a-Si₀.₈₉Ta₀.₁₁O₂.₀₅₅; ML-r2SCAN+rVV10 (remark: a learned potential made the glass); formation energy: -2.98 eV/atom
a-LaSiZrOxNy (La:Si:Zr = 46:35:19, O:N = 50:50); ML-r2SCAN+rVV10 (remark: a learned potential made the glass); formation energy: -2.49 eV/atom
a-Fe₀.₅₈B₀.₄₂; ML-r2SCAN (remark: a learned potential made the glass); formation energy: -0.04 eV/atom
a-Ge₀.₄₉Te₀.₁₉Se₀.₀₆S₀.₂₆; ML-r2SCAN+rVV10 (remark: a learned potential made the glass); formation energy: -0.07 eV/atom
a-Mg₀.₆₉Hf₀.₃₁O₁.₃₁; ML-r2SCAN+rVV10 (remark: a learned potential made the glass); formation energy: -3.22 eV/atom
a-Ge₀.₄₄Si₀.₂₅Te₀.₃₁; ML-r2SCAN+rVV10 (remark: a learned potential made the glass); formation energy: 0.12 eV/atom
amorphous Ti57Hf43 oxide; ML-r2SCAN+rVV10 (remark: a learned potential made the glass); formation energy: -3.49 eV/atom
a-Nb₀.₆₇Hf₀.₃₃O₂.₃₃₅; ML-r2SCAN+rVV10 (remark: a learned potential made the glass); formation energy: -3.11 eV/atom
a-SiYOxNy (Si:Y = 57:43, O:N = 68:32); ML-r2SCAN+rVV10 (remark: a learned potential made the glass); formation energy: -2.73 eV/atom
a-Ta₀.₄₉Sb₀.₅₁; ML-r2SCAN+rVV10 (remark: a learned potential made the glass); formation energy: 0.05 eV/atom
a-Zr₀.₂₃Sn₀.₁₃Sb₀.₃₃Se₀.₃₁; ML-r2SCAN+rVV10 (remark: a learned potential made the glass); formation energy: -0.49 eV/atom
a-Si₀.₄₇Al₀.₂₂Ti₀.₁₆Y₀.₁₅O₁.₈₁₅; ML-r2SCAN+rVV10 (remark: a learned potential made the glass); formation energy: -3.20 eV/atom
amorphous Sr46La32Ni13Ti9 oxide; ML-r2SCAN+rVV10 (remark: a learned potential made the glass); formation energy: -3.15 eV/atom
amorphous Ge16Bi54As30; ML-r2SCAN+rVV10 (remark: a learned potential made the glass); formation energy: 0.06 eV/atom
amorphous Si27C69H4 at 2.329 g/cm³; ML-r2SCAN+rVV10 (remark: a learned potential made the glass); formation energy: 0.49 eV/atom
a-Co₀.₃₉Si₀.₃₉B₀.₂₂; ML-r2SCAN (remark: a learned potential made the glass); formation energy: -0.09 eV/atom
a-Ti₀.₅₉W₀.₃₆O₀.₀₅; ML-r2SCAN (remark: a learned potential made the glass); formation energy: -0.05 eV/atom
a-AlBOxNy (Al:B = 67:33, O:N = 79:21); ML-r2SCAN+rVV10 (remark: a learned potential made the glass); formation energy: -2.57 eV/atom
a-AlTiMgOxNy (Al:Ti:Mg = 58:29:13, O:N = 28:72); ML-r2SCAN+rVV10 (remark: a learned potential made the glass); formation energy: -1.88 eV/atom
a-Bi₀.₂₆Si₀.₁₁Se₀.₆₃; ML-r2SCAN+rVV10 (remark: a learned potential made the glass); formation energy: -0.31 eV/atom
Ni₀.₇₂Y₀.₁₅Fe₀.₁₃ metallic glass; ML-r2SCAN (remark: a learned potential made the glass); formation energy: -0.09 eV/atom
a-Zr₀.₈₄Si₀.₁₆O₂; ML-r2SCAN+rVV10 (remark: a learned potential made the glass); formation energy: -3.55 eV/atom
a-Te₀.₆₆Si₀.₃₄O₂; ML-r2SCAN+rVV10 (remark: a learned potential made the glass); formation energy: -1.69 eV/atom
a-SiBCaOxNy (Si:B:Ca = 55:41:4, O:N = 55:45); ML-r2SCAN+rVV10 (remark: a learned potential made the glass); formation energy: -1.92 eV/atom
a-Zr₀.₅₉Hf₀.₂₃La₀.₁₈O₁.₉₁; ML-r2SCAN+rVV10 (remark: a learned potential made the glass); formation energy: -3.72 eV/atom
a-Fe₀.₂₁Si₀.₄₅H₀.₃₄ (1.885 g/cm3); ML-r2SCAN+rVV10 (remark: a learned potential made the glass); formation energy: 0.08 eV/atom
a-Al₀.₃₈La₀.₂₉Hf₀.₂₇Zr₀.₀₆O₁.₆₆₅; ML-r2SCAN+rVV10 (remark: a learned potential made the glass); formation energy: -3.58 eV/atom
a-SiCaOxNy (Si:Ca = 93:7, O:N = 23:77); ML-r2SCAN+rVV10 (remark: a learned potential made the glass); formation energy: -1.48 eV/atom
a-AlSiBaOxNy (Al:Si:Ba = 39:40:21, O:N = 80:20); ML-r2SCAN+rVV10 (remark: a learned potential made the glass); formation energy: -2.77 eV/atom
La₀.₈₁Co₀.₁₂B₀.₀₇ metallic glass; ML-r2SCAN (remark: a learned potential made the glass); formation energy: 0.01 eV/atom
amorphous P51Si49 oxide; ML-r2SCAN+rVV10 (remark: a learned potential made the glass); formation energy: -2.56 eV/atom
Mo₀.₅₅Ti₀.₃₃Y₀.₁₂ metallic glass; ML-r2SCAN (remark: a learned potential made the glass); formation energy: 0.22 eV/atom